Estimates, from a fitted model

# ML-estimated Debye θ [K]; ML-estimated Young's modulus E [gigapascals]
Os5Si2.1P0.9: 307, 291
Co2Ta0.6Zr0.4: 367, 244
ScB2Pt3: 312, 210
AlSi2B5: 844, 242
DyBPb: 272, 133
Ca13Eu2: 195, 19.1
Pr4In8Ni7: 229, 86
In15Ir2S15: 240, 67
YbPdZn: 204, 73
NaLi3Ru4O12: 542, 178
NiZrSe3: 235, 71
CoRh0.04Pd1.96S2: 313, 136
Mo0.57W0.43: 415, 364
La3Rh: 139, 33.4
Zn11Pt2: 301, 129
LaCoSn: 247, 87
MgAsIr: 269, 122
Mn3Sn2Te6: 151, 39.0
SmRe2: 213, 144
NCr2TmSi2: 494, 260
Sc3HgC: 419, 187
Gd0.1Ni0.9Pt: 300, 215
Cu2Ti2B2OF2: 458, 174
TmV6Sn6: 397, 188
Mn0.3Co1.7NiGe (Fm-3m): 370, 174
Hf0.94P0.06: 236, 149
Si0.9Ge0.1O2: 551, 91
TaBaSe2: 200, 70
DyPt2In2Ga: 237, 122
Te15Ir2Rh15: 231, 117
DyPd2Ge1.5Si0.5 (I4/mmm): 280, 120
Fe0.92Co0.08Sb2S4: 240, 46.1